| compound | symmetry | functional | reflectance (dip in reflectance) [%] |
|---|---|---|---|
| orthorhombic Sc5PtAu2 | Pbam | ML-r²SCAN | 37 |
| tetragonal Ti2CoPr | I4/mmm | ML-r²SCAN | 52 |
| trigonal Ta3NbIn2N2 | P3m1 | ML-r²SCAN | 48 |
| MnFe14Ge2B5 | P63/m | ML-r²SCAN | 49 |
| Ti2VMn4Co2Ga3 | Immm | ML-r²SCAN | 49 |
| tetragonal Y5Ru4Bi | P4/mmm | ML-r²SCAN | 41 |
| orthorhombic ScRhB4 | Cmmm | ML-r²SCAN | 41 |
| Zn4Ge2Ru5Pt2 | Fmmm | ML-r²SCAN | 48 |
| orthorhombic GaFe6Ir3C8 | Cmcm | ML-r²SCAN | 45 |
| tetragonal LaAu2Ge2 | I4/mmm | ML-r²SCAN | 50 |
| tetragonal YCu3Zn | I4mm | ML-r²SCAN | 44 |
| hexagonal Y3Bi3RhCu2 | P-62m | ML-r²SCAN | 44 |
| monoclinic LaZn2Al3 | C2/m | ML-r²SCAN | 62 |
| Mg8PtAg2 | Immm | ML-r²SCAN | 61 |
| rhombohedral TlTi4S8 | R-3m | ML-r²SCAN | 20 |
| orthorhombic HfIrAg | Immm | ML-r²SCAN | 43 |
| cubic ScRuPtGa | F-43m | ML-r²SCAN | 40 |
| hexagonal Ni2GeSb | P-6m2 | ML-r²SCAN | 43 |
| tetragonal ZrPd12Rh12Au2 | I4/mmm | ML-r²SCAN | 66 |
| orthorhombic ScCoAl2 | Cmcm | ML-r²SCAN | 48 |
| monoclinic Fr2AlZn2Sn2F18 | Cm | ML-r²SCAN | 2 |
| orthorhombic Ti4Al3Ga3B4P4 | Amm2 | ML-r²SCAN | 47 |
| tetragonal Ba2BN2 | I4/mmm | ML-r²SCAN | 7 |
| hexagonal Hf5Ta3O | P63/mcm | ML-r²SCAN | 50 |
| tetragonal MgNi4Sn | I4/m | ML-r²SCAN | 39 |
| hexagonal Y3Mg3Ir2Zn | P-62m | ML-r²SCAN | 56 |
| hexagonal Co3Cu3Al | P63/m | ML-r²SCAN | 53 |
| rhombohedral Y3BaPd3S8 | R-3m | ML-r²SCAN | 21 |
| orthorhombic Sc2Ba3Sn | Fmmm | ML-r²SCAN | 41 |
| tetragonal Sc3Ag2In | P4/mmm | ML-r²SCAN | 40 |
| orthorhombic CaInGe2Rh2 | Cmcm | ML-r²SCAN | 43 |
| triclinic LaYSc4Sb2C2 | P-1 | ML-r²SCAN | 33 |